rhombohedral GaCrF6 (space group R-3, No. 148) was studied in ML-HSEsol, where its largest atomic moment equals 2.48 μB.
monoclinic K3CrF6 (space group P2_1/c, No. 14) was studied in ML-r2SCAN+U, where its largest atomic moment equals 2.43 μB.
MnAg12Sn3 (space group Im-3m) was studied in ML-DFT (r2SCAN), where its largest atomic moment equals 4.4 μB.
monoclinic V5PSe3 (space group Cm, No. 8) was studied in ML-DFT (r2SCAN), where its largest atomic moment equals 1.90 μB.
Within ML-DFT (r2SCAN), tetragonal Ni5Co3 (space group P4/mbm, No. 127) is found to have a largest atomic moment of 2.03 μB.
Within ML-DFT (PBEsol), tetragonal Cr3Y4N8 (space group I4/mmm, No. 139) is found to have a largest atomic moment of 1.04 μB.
Cr4Ag (space group I4/m) was studied in ML-optB86b-vdW, where its largest atomic moment equals 1.67 μB.
Within ML-r2SCANh, monoclinic GdMn3V4O12 (space group P2_1, No. 4) is found to have a largest atomic moment of 6.4 μB.